Machine-learning estimates, not calculations

estimated HSE06 gives the La-on-In substitution and one Si atom in place of a host O atom side by side in InGaZnO4 (P2/m) (an ordered alloy) (remark: shallow levels aren't counted) a thermodynamic +2/+1 level above the valence band of 1.98 eV.

ML-predicted HSE06 gives a complex of Cu at a Ce site and a H interstitial in fluorite CeO2 (remark: shallow levels aren't counted) a transition level above valence band (0/-1) of 1.41 eV.

ML-estimated HSE06 predicts that the S_O-Ta_Zr complex in monoclinic ZrO2 (P21/c) (remark: shallow levels aren't counted) has a thermodynamic 0/-1 level above the valence band of 4.91 eV.

surrogate HSE06 gives the Ca_In-Mg_In pair in zinc-blende InP (F-43m) (remark: shallow levels aren't counted) a (-1/-2) level measured from the valence band maximum of 0.3 eV.

estimated HSE06 gives the Fe_i defect in the first coordination shell of Fe at an interstitial site in B4 ZnO (remark: shallow levels aren't counted) a (+4/+3) level measured from the valence band maximum of 0.63 eV.

ML-HSE06 predicts that a nearest-neighbor pair of phosphorus in place of one germanium atom and boron at a germanium site in rutile GeO2 (remark: shallow levels aren't counted) has a location of ε(+1/0) above the valence band edge of 0.37 eV.

surrogate HSE06 predicts that a complex of an Ag_Hf substitution and a tin atom occupying a hafnium site in HfO2 (Pca21) (remark: shallow levels aren't counted) has a transition level for +2/+1 relative to the VBM of 0.25 eV.

ML-predicted HSE06 predicts that a single K interstitial adjacent to one Be atom in place of a host Y atom in bixbyite Y2O3 (remark: shallow levels aren't counted) has a location of ε(+1/0) above the valence band edge of 1.04 eV.

estimated HSE06 predicts that chlorine substituting for oxygen next to silicon replacing an oxygen atom in β-Ga2O3 (remark: shallow levels aren't counted) has a transition level above valence band (+1/-1) of 3.25 eV.

ML-HSE06 predicts that a complex of Te at a Si site and a Fe atom at an interstitial site in silicon (remark: shallow levels aren't counted) has a transition level above valence band (+2/+1) of 0.56 eV.

estimated HSE06 predicts that a complex of an extra H atom between lattice sites and N at an interstitial site at nearest-neighbour separation in rock-salt MgO (remark: shallow levels aren't counted) has a +2/+1 ionization level above the VBM of 1.54 eV.

ML-predicted HSE06 gives the Co interstitial next to an extra Co atom between lattice sites in wurtzite AlN (remark: shallow levels aren't counted) a (+4/+2) level measured from the valence band maximum of 1.05 eV.

ML-predicted HSE06 predicts that substitutional F on the O site next to the Ni interstitial in θ-Al2O3 (remark: shallow levels aren't counted) has a (+2/+1) level measured from the valence band maximum of 2.79 eV.

surrogate HSE06 predicts that a N_O substitution paired with zirconium substituting for silicon in hafnon, HfSiO4 (remark: shallow levels aren't counted) has a ε(+4/+2) referenced to the valence band edge of 1.04 eV.

ML-estimated HSE06 predicts that substitutional N on the O sublattice beside Mg replacing a Sn atom in rutile SnO2 (remark: shallow levels aren't counted) has a +3/+2 ionization level above the VBM of 1.23 eV.

ML-predicted HSE06 predicts that an extra, interstitial Cl atom beside P in place of one Si atom in zircon, ZrSiO4 (remark: shallow levels aren't counted) has a ε(+2/+1) − E_V of 2.8 eV.